Learned estimates of DFT results for possibly hypothetical materials.

crystal, theory, remark, formation energy [eV/atom]
glassy TeLiOx (Te:Li = 78:22), ML-r2SCAN+rVV10, a learned potential made the glass, -1.24
glassy Ta–Te (4 at.% Ta and 96 at.% Te), ML-r2SCAN+rVV10, a learned potential made the glass, 0.09